Surrogate-model predictions for known or invented materials

Formula, Space group, Functional, Estimated electronic band gap [eV]
MnP3, "Pnma, orthorhombic", ML-HSE06, 0.0
PdBaO3, "P-1, triclinic", ML-HSE06, 2.8
CuTeSe4, P2/m, ML-HSE06, 0.0
Mg3IrN3, "P63/mmc, hexagonal", ML-evGW0, 1.0
Sr5YTe6, "C2/m, monoclinic", ML-HSE06, 0.0
ScPdPb, "Pmn21, orthorhombic", ML-HSE06, 0.0
C17H14O5S, "P-1, triclinic", ML-PBE0, 4.5
Cs4PbFeO6, "Amm2, orthorhombic", ML-HSE06, 2.1